# ML estimates (not simulated directly)

When non-crystalline Hf0.61Ti0.28Ca0.06Al0.05O1.915 is calculated with ML-r²SCAN+rVV10 (remark: a learned potential made the glass), the formation energy is -3.58 eV/atom.